1. LaIn5 on diamond(110): ML-r²SCAN interface energy 3.96 J/m²
2. Au(Ta) alloy at 550 K: ML-r²SCAN free energy of segregation to grain boundaries -0.16 eV